## InP/Ge heterojunction, coherently strained to (110)-oriented Zn0.25Mg0.75S
ML-HSE06+SOC results
remark: this method failed a lab check
valence band offset (InP relative to Ge): -0.82 eV

## In0.5625Al0.4375As/In0.25Al0.75As0.8125Sb0.1875 heterojunction, coherently strained to (001)-oriented In0.5625Ga0.4375As
ML-HSE06+SOC results
remark: this method failed a lab check
valence band offset (In0.5625Al0.4375As relative to In0.25Al0.75As0.8125Sb0.1875): -0.10 eV

## AlAs0.5P0.5/Al0.8125Ga0.1875As0.375P0.625 heterojunction, coherently strained to (001)-oriented GaAs
ML-HSE06+SOC results
remark: this method failed a lab check
valence band offset (AlAs0.5P0.5 relative to Al0.8125Ga0.1875As0.375P0.625): -0.08 eV

## Al0.625Ga0.375As0.125Sb0.875/In0.125Al0.875Sb heterojunction, coherently strained to (110)-oriented AlSb
ML-HSE06+SOC results
remark: this method failed a lab check
valence band offset (Al0.625Ga0.375As0.125Sb0.875 relative to In0.125Al0.875Sb): 0.07 eV

## In0.0625Ga0.9375As/In0.875Al0.125As on In0.625Al0.375As(001)
ML-HSE06+SOC results
remark: this method failed a lab check
valence band offset (In0.0625Ga0.9375As relative to In0.875Al0.125As): 0.18 eV

## In0.75Al0.25As0.9375P0.0625/Al0.0625Ga0.9375Sb heterojunction, coherently strained to (001)-oriented GaSb
ML-HSE06+SOC results
remark: this method failed a lab check
valence band offset (In0.75Al0.25As0.9375P0.0625 relative to Al0.0625Ga0.9375Sb): -0.61 eV

## In0.3125Ga0.6875As0.125Sb0.875/InAs heterojunction, coherently strained to (001)-oriented InP
ML-HSE06+SOC results
remark: this method failed a lab check
valence band offset (In0.3125Ga0.6875As0.125Sb0.875 relative to InAs): 0.74 eV

## In0.1875Ga0.8125As/In0.0625Al0.125Ga0.8125P0.875Sb0.125 heterojunction, coherently strained to (001)-oriented Al0.875Ga0.125As
ML-HSE06+SOC results
remark: this method failed a lab check
valence band offset (In0.1875Ga0.8125As relative to In0.0625Al0.125Ga0.8125P0.875Sb0.125): 0.22 eV

## MgS0.8125Se0.1875/Si0.625Ge0.375 on Si0.75Ge0.25(001)
ML-HSE06+SOC results
remark: this method failed a lab check
valence band offset (MgS0.8125Se0.1875 relative to Si0.625Ge0.375): -2.08 eV

## Al0.875Ga0.125As0.25P0.6875Sb0.0625/AlP heterojunction, coherently strained to (001)-oriented AlAs0.4375P0.5625
ML-HSE06+SOC results
remark: this method failed a lab check
valence band offset (Al0.875Ga0.125As0.25P0.6875Sb0.0625 relative to AlP): 0.43 eV

## GaAs0.5625Sb0.4375/Al0.1875Ga0.8125As heterojunction, coherently strained to (001)-oriented Al0.5625Ga0.4375As
ML-HSE06+SOC results
remark: this method failed a lab check
valence band offset (GaAs0.5625Sb0.4375 relative to Al0.1875Ga0.8125As): 0.71 eV

## Zn0.5Cd0.5Te/ZnSe0.0625Te0.9375 heterojunction, coherently strained to (110)-oriented GaSb
ML-HSE06+SOC results
remark: this method failed a lab check
valence band offset (Zn0.5Cd0.5Te relative to ZnSe0.0625Te0.9375): 0.16 eV

## Al0.625Ga0.375P/In0.5Al0.5As0.625P0.375 heterojunction, coherently strained to (001)-oriented InP
ML-HSE06+SOC results
remark: this method failed a lab check
valence band offset (Al0.625Ga0.375P relative to In0.5Al0.5As0.625P0.375): 0.00 eV

## In0.1875Ga0.8125N/Al0.875Ga0.125N heterojunction, coherently strained to (10−10)-oriented AlN
ML-HSE06+SOC results
remark: this method failed a lab check
valence band offset (In0.1875Ga0.8125N relative to Al0.875Ga0.125N): 1.06 eV

## In0.875Ga0.125As0.375P0.625/MgS0.4375Te0.5625 heterojunction, coherently strained to (001)-oriented GaSb
ML-HSE06+SOC results
remark: this method failed a lab check
valence band offset (In0.875Ga0.125As0.375P0.625 relative to MgS0.4375Te0.5625): 0.77 eV

## In0.8125Ga0.1875As0.9375P0.0625/In0.25Al0.625Ga0.125As0.3125Sb0.6875 heterojunction, coherently strained to (001)-oriented InP
ML-HSE06+SOC results
remark: this method failed a lab check
valence band offset (In0.8125Ga0.1875As0.9375P0.0625 relative to In0.25Al0.625Ga0.125As0.3125Sb0.6875): -0.39 eV

## InAs/In0.875Al0.125P on In0.25Ga0.75As(001)
ML-HSE06+SOC results
remark: this method failed a lab check
valence band offset (InAs relative to In0.875Al0.125P): 0.73 eV

## ZnSe/Si0.375Ge0.625 on GaAs(001)
ML-HSE06+SOC results
remark: this method failed a lab check
valence band offset (ZnSe relative to Si0.375Ge0.625): -1.23 eV

## In0.1875Al0.5625Ga0.25P/Zn0.8125Cd0.1875S0.25Se0.75 heterojunction, coherently strained to (001)-oriented GaAs
ML-HSE06+SOC results
remark: this method failed a lab check
valence band offset (In0.1875Al0.5625Ga0.25P relative to Zn0.8125Cd0.1875S0.25Se0.75): 0.33 eV

## Zn0.3125Cd0.6875S/InP heterojunction, coherently strained to (001)-oriented GaAs
ML-HSE06+SOC results
remark: this method failed a lab check
valence band offset (Zn0.3125Cd0.6875S relative to InP): -1.08 eV

## AlAs/In0.125Al0.4375Ga0.4375P heterojunction, coherently strained to (001)-oriented GaAs
ML-HSE06+SOC results
remark: this method failed a lab check
valence band offset (AlAs relative to In0.125Al0.4375Ga0.4375P): 0.04 eV

## GaAs0.5625Sb0.4375/In0.5Ga0.5As0.5Sb0.5 on In0.375Al0.625As(001)
ML-HSE06+SOC results
remark: this method failed a lab check
valence band offset (GaAs0.5625Sb0.4375 relative to In0.5Ga0.5As0.5Sb0.5): -0.23 eV

## Al0.9375Ga0.0625P/In0.1875Ga0.8125As0.4375P0.5625 heterojunction, coherently strained to (110)-oriented Ge
ML-HSE06+SOC results
remark: this method failed a lab check
valence band offset (Al0.9375Ga0.0625P relative to In0.1875Ga0.8125As0.4375P0.5625): -0.67 eV

## Si0.78125Ge0.21875/Si0.5Ge0.5 heterojunction, coherently strained to (001)-oriented Si0.1875Ge0.8125
ML-HSE06+SOC results
remark: this method failed a lab check
valence band offset (Si0.78125Ge0.21875 relative to Si0.5Ge0.5): -0.13 eV